Machine-learning estimates, not calculations

Formula & Functional & Interface separation energy [J m-2] \\
\hline
BaSnF6(01-12) [R-3]/MgNb2O6(010) [Pbcn] & ML-estimated r2SCAN+rVV10 & 0.7 \\
Cmcm Nb2B3(010) on P21/c Pt5Se4(001) & ML-estimated r2SCAN+rVV10 & 3 \\